Machine-learning estimates, not calculations

cubic ZrN (100) on tetragonal ZrSiS (001) by ML-estimated r2SCAN+rVV10 → work of separation 1.43 J/m²